Estimates, from a fitted model

For each compound: ML-estimated bandgap [electron-volts]; ML-estimated static permittivity
As1 N5 Zn5, 2.1, 12.7
Sn$_{0.4}$Hf$_{0.6}$O$_{2}$, 4.9, 17.1
AgY0.96Tb0.04SiS4, 3.0, 11.9
Pr$_{1.25}$Tb$_{0.75}$O$_{3}$, 4.2, 22.1
Ba1 F8 Ge1 Hg1, 5.3, 8.2
B1 In7 Sb8, 0.21, 17.5
Bi10 O24 W3, 2.8, 59
Sr$_{2}$BaS$_{0.2}$Se$_{0.8}$O$_{6}$, 4.1, 12.7
Ca1 Ga1 Nd1 O4, 5.0, 17.0
Ge2 S4 Sb2 Se1 [R-3m, no. 166], 1.3, 67
Sr3Cr2O9, 2.3, 10.1
Ce$_{0.86}$Nd$_{0.14}$O$_{1.9}$ [Fm-3m, no. 225], 3.2, 23.3
Cd1 Rb1 Se3 Y1, 2.5, 11.4
I6 Tl4 Zn1, 3.0, 14.0
Cs2NbCuS0.6Se3.4, 2.2, 7.7
Al$_{0.6}$Y$_{0.4}$N, 4.0, 17.5
O5 Se11 Sr6 V4, 0.9, 15.8
Ga$_{1.77}$Sb$_{0.23}$Se$_{0.3}$, 0.9, 24.3
Al3 B4 La1 O12, 7.3, 10.3
K$_{0.99}$Na$_{0.01}$Cl [Fm-3m, no. 225], 8.4, 4.79
Mg$_{0.9}$Co$_{0.1}$O$_{2}$, 2.7, 7.2
AlVTe$_{1.98}$S$_{0.02}$O$_{8}$, 2.9, 18.8
Sb$_{0.3}$Ga$_{0.7}$H$_{10}$C$_{2}$I$_{4}$NO$_{2}$, 2.3, 5.3
NaSrB5O9, 4.9, 6.5
Sb0.85Bi0.15I3, 1.9, 11.8
RbYGe$_{0.85}$Si$_{0.15}$S$_{4}$, 3.3, 10.3
Al3 Ba2 Nd1 O8, 5.8, 13.7
Cd1 Eu1 Se4 Sn1, 1.9, 12.6
Ge2 Hg1 Na2 S6, 2.7, 10.2
ZrS$_{0.05}$Se$_{1.95}$, 1.1, 38.9
N3 Sb1 Sc2, 1.5, 30.8
Zn$_{0.82}$Sr$_{0.18}$O, 3.3, 9.9